Estimated by a model fitted to DFT

P2/c InNbO4(010) on R-3 MgPdF6(01-12) / ML-r²SCAN+rVV10 / work of separation per unit area: 0.83 J/m^2
cubic PtSn₂(110) on orthorhombic La₃TaO₇(001) / ML-r²SCAN+rVV10 (remark: this method failed a lab check: work of separation) / work of separation per unit area: 0.77 J/m^2
Fd-3m NdPt2(110) on I4/mmm Na2HgO2(110) / ML-r²SCAN+rVV10 (remark: this method failed a lab check: work of separation) / work of separation per unit area: 2.04 J/m^2
cubic VTc(111) on orthorhombic Ni₂Si(101) / ML-r²SCAN+rVV10 / work of separation per unit area: 4.61 J/m^2